Task: estimate the ML-r2SCAN result for ScNbZn₄In₇Cu₁₀ (space group F4̄3m, cubic).
Answer: crystal binding energy relative to isolated atoms 3.21 eV per atom

Task: estimate the ML-r²SCAN+rVV10 result for CsAlS₂ (space group C2/c, monoclinic).
Answer: estimated lowest direct bandgap including spin-orbit interaction 4.13 eV